Task: estimate the ML-r2SCAN+rVV10 result for LiCdInSe3 [I-42d].
Answer: rigidity modulus 14.5 GPa

Task: estimate the ML-PBEsol result for PtTbGe [#189].
Answer: rigidity modulus 62 GPa